| crystal | symmetry | theory | plasma frequency [eV] |
|---|---|---|---|
| hexagonal Sm₄Mg₃ZnPb₄ | P6₃mc, no. 186 | ML-r2SCAN | 1.66 |